Properties predicted by machine learning for known or invented materials (not first-principles results)

## Ca<sub>2</sub>Pt<sub>3</sub>Si<sub>2</sub> (#166)
ML-r2SCAN meta-GGA results
bulk resistivity at room temperature: 22.9 μΩ-cm

## Al<sub>2</sub>GaGe<sub>2</sub>RhSc<sub>3</sub> (#38)
ML-r2SCAN meta-GGA results
bulk resistivity at room temperature: 42.4 μΩ-cm

## Eu2TiCuSb4 (Pm)
ML-r2SCAN meta-GGA results
bulk resistivity at room temperature: 57 μΩ-cm

## Au<sub>5</sub>LaY<sub>4</sub> (#123)
ML-r2SCAN meta-GGA results
bulk resistivity at room temperature: 31.3 μΩ-cm